Surrogate-model predictions

Im-3m V(110) on Fddd TiSi2(010) | surrogate r2SCAN+rVV10 | work of separation: 3.95 J/m²
Fm-3m Th(100) on I4/mmm Ba2SnO4(001) | surrogate r2SCAN+rVV10 (remark: this method failed a lab check: work of separation) | work of separation: 1.14 J/m²
P63/m Ca5P3O12F(11-20) on I4/mcm TlInSe2(100) | surrogate r2SCAN+rVV10 | work of separation: 0.39 J/m²
Nb(110)/RhSi(001) | surrogate r2SCAN+rVV10 (remark: this method has passed no lab check, and failed one on pairs that react) | work of separation: 3.86 J/m²